formula  theory  remark  work of separation [J/m²]
In(101) coating on KCl(110)  ML-r²SCAN+rVV10  this method failed a lab check  0.28
Ni(111) coating on NaF(001)  ML-r²SCAN+rVV10  this method failed a lab check  0.42
V(110) on KBr(110) (rock salt structure)  ML-r²SCAN+rVV10  this method failed a lab check  0.66
CuZn(110) coating on LaOCl(001)  ML-r²SCAN+rVV10  this method failed a lab check  0.30